Estimates, from a fitted model

# ML-estimated a lattice parameter [Å]; ML-estimated enthalpy of formation from the elements [eV atom⁻¹]; ML-estimated nanoindentation hardness [HV]; ML-estimated Debye temperature [K]; ML-estimated melting point [K]
Nb1.2Ti2.8Ni2O (Fd-3m, no. 227), 10.92 -1.1 1046 414 1811
Gd0.5Sr1.5NiO4 (I4/mmm, no. 139), 4.845 -2.5 733 413 1776
Y3InO (Pm-3m, no. 221), 4.736 -1.6 540 328 2020
ZrClP (R-3m, no. 166), 3.851 -1.7 402 274 1339
Hf4S3N (Pm-3m, no. 221), 3.724 -1.7 970 322 2550
TlTaH6 (R-3), 7.11 0.13 171 191 507
Sb2PdPt3 (I4mm), 4.548 -0.43 353 193 1277
Ir0.4Re0.6 (Fm-3m, no. 225), 2.998 -0.25 745 432 2914
SmLiIn (P-62m, no. 189), 7.98 -0.46 274 223 1178
Na3Pr14Fe6O36 (R-3c), 7.66 -3.0 946 400 1802
SrP4Ru4 (I41/acd, no. 142), 7.72 -0.74 942 358 1728
RbEuSe2 (R-3m, no. 166), 4.343 -1.8 129 179 1422
Li3IO (Pm-3m), 4.408 -1.8 189 359 1132
Ta0.9Sc0.1Al3 (I4/mmm, no. 139), 3.955 -0.32 401 522 1891
GePS3 (R-3, no. 148), 7.64 -0.34 163 224 727
Fe3Cu0.73Sn0.27N0.86 (Pm-3m, no. 221), 4.597 -0.07 753 382 1316
LuCu (Pm-3m, no. 221), 3.392 -0.24 227 251 1357
ErTi2 (P63/mmc), 5.218 -0.04 192 264 1623
Fe2CoCuO6 (R-3c), 5.020 -1.4 925 509 1415
CsAlSn2Se6 (R-3m), 8.45 -0.8 197 163 1030
Li3SiO3F (R-3c, no. 167), 6.80 -2.9 440 673 1412
Hg2AgAu (Fm-3m, no. 225), 6.171 -0.07 83 121 708
EuHPZn (P4/nmm, no. 129), 4.041 -0.8 375 296 1150
InBi2IO4 (P4/mmm, no. 123), 3.903 -1.4 272 249 1310
PrNiCd (P-62m, no. 189), 7.59 -0.33 361 216 1119
Ca4Br6O (P63mc, no. 186), 9.14 -2.5 104 207 1015
MoGe2O6 (P42/mnm, no. 136), 4.447 -2.0 1517 647 1606
Mg1.09Fe1.91O4 (Fd-3m, no. 227), 8.65 -2.2 937 618 1885
Ti2Ga0.6B0.4O (P63/mmc), 3.178 -1.8 508 565 1992
La2Ti2Se2O5 (I4/mmm, no. 139), 3.922 -3.1 561 340 1838
GdV2BiS8 (I41/amd, no. 141), 8.49 -1.0 228 243 1293
HfGa7 (R-3m, no. 166), 7.02 -0.25 289 272 802